Machine-learning estimates, not calculations

We ran ML-predicted HSE06 on the nearest-neighbour pair of O at an interstitial site and the V_Mo defect in bulk 2H-MoS2 and found that its binding energy of the complex formed via v_Mo(-1) + O_i(0) → v_Mo–O_i(-1) is 0.83 eV. When Ta at a site normally held by Ga and the N interstitial side by side in β-Ga2O3 is calculated with estimated HSE06, the binding energy when E_F lies at mid-gap is 0.64 eV. We ran estimated HSE06 on one As atom in place of a host C atom paired with the In_Si substitutional defect at nearest-neighbour distance in 4H-SiC in P63mc and found that its neutral complex dissociation energy is 3.13 eV. We ran ML-estimated HSE06 on Mo on Ge's site next to Te on Ge's site in diamond-cubic Ge and found that its binding energy for E_F pinned at mid-gap is 0.6 eV. We ran surrogate HSE06 on a Fe interstitial next to a Na atom at an interstitial site in monoclinic HfO2 in P21/c and found that its energy lowering upon pairing, Fe_i(+3) + Na_i(+1) → Fe_i–Na_i(+4) is -0.49 eV. When the Ba_Zr-Ca_Zr pair in monoclinic ZrO2 is calculated with ML-HSE06, the fixed-charge binding energy for Ba_Zr(-2) + Ca_Zr(-2) → Ba_Zr–Ca_Zr(-4) is -0.45 eV. When Li on Sn's site next to interstitial K in litharge-type SnO is calculated with ML-estimated HSE06, the pair binding energy at total charge 0 is 0.52 eV. We ran estimated HSE06 on the 1NN complex of a single C atom replacing N with the Sn-on-Si substitution in β-Si3N4 in P63/m and found that its defect-pair binding energy for C_N(+1) + Sn_Si(0) → C_N–Sn_Si(+1) is 0.32 eV. When an extra Mn atom between lattice sites immediately neighbouring S substituting for N in wurtzite GaN in P63mc is calculated with ML-HSE06, the binding energy (positive if they attract) (S_N(+1) + Mn_i(+1) → S_N–Mn_i(+2)) is -0.64 eV. We ran ML-predicted HSE06 on the Si_As-Cr_i pair in zinc-blende GaAs in F-43m and found that its binding energy in the neutral charge state is 1.57 eV. When F on O's site next to Te on O's site in α-quartz SiO2 is calculated with ML-predicted HSE06, the complex binding energy with E_F at the valence band's top is -0.76 eV. We ran estimated HSE06 on the Al_In-I_O complex in bixbyite In2O3 and found that its charge-neutral pair binding energy is 0.62 eV. When Li on Ti's site next to a vacancy of Ti in anatase TiO2 in I41/amd is calculated with ML-predicted HSE06, the binding energy (positive if they attract) (between neutral defects) is 0.97 eV. We ran surrogate HSE06 on the Cu_i-Li_i complex in 3C-GaP and found that its energy released by the reaction Cu_i(-1) + Li_i(+1) → Cu_i–Li_i(0) is 0.8 eV. We ran ML-predicted HSE06 on a complex of nitrogen substituting for arsenic and zinc at an indium site in In0.5Ga0.5As, with In and Ga in alternate (001) planes (the real alloy is mostly random) and found that its binding energy with the Fermi level at mid-gap is -0.07 eV. We ran surrogate HSE06 on a nearest-neighbor pair of a V_In vacancy and a Na atom occupying an In site in crystalline InGaZnO4, with Ga and Zn ordered in rows and found that its complex binding energy, Na_In(-2) + v_In(-3) → Na_In–v_In(-5) is -1.95 eV. When the Ta_La-C_i pair in hexagonal La2O3 is calculated with ML-HSE06, the binding energy with the Fermi level at the conduction band's bottom is 0.99 eV. We ran ML-HSE06 on a complex of Zn substituting for Al and Co at an interstitial site at nearest-neighbour separation in w-AlN and found that its complex binding energy with E_F at the conduction band's bottom is 0.03 eV. We ran ML-estimated HSE06 on the Co_i defect paired with interstitial H at nearest-neighbour distance in silicon and found that its binding energy of the 0 complex is 1.27 eV. When a nearest-neighbor pair of Hf replacing an Y atom and a Ba_Y substitution in bixbyite Y2O3 is calculated with surrogate HSE06, the binding energy (positive if they attract) (between neutral defects) is 4.83 eV. We ran ML-estimated HSE06 on a complex of the Al-on-Cd substitution and Na substituting for Cd at nearest-neighbour separation in zinc-blende CdTe in F-43m and found that its binding energy, neutral complex from neutral partners is 1.88 eV. We ran ML-predicted HSE06 on an As atom occupying a Hf site beside Al in place of one Hf atom in Hf0.5Zr0.5O2 in hafnia's polar orthorhombic form, with Hf and Zr in alternate (001) planes and found that its binding energy (positive if they attract) (between neutral defects) is 3.21 eV. When N at an interstitial site and Cl substituting for O on neighbouring sites in α-Al2O3 is calculated with surrogate HSE06, the binding energy (attraction positive) for Cl_O(+1) + N_i(+3) → Cl_O–N_i(+4) is -0.63 eV. We ran estimated HSE06 on the Ti-on-Hf substitution in the first coordination shell of W on the Si sublattice in hafnon, HfSiO4 and found that its binding energy associated with Ti_Hf(-1) + W_Si(+1) → Ti_Hf–W_Si(0) is 0.82 eV.